Approximate values from a learned model for materials that may not exist

## monoclinic B$_2$Ba$_2$BrGdO$_6$ (P2$_1$/m)
ML-r2SCAN and HSE06 results
electronic polarisability: 19.8 Å³ per formula unit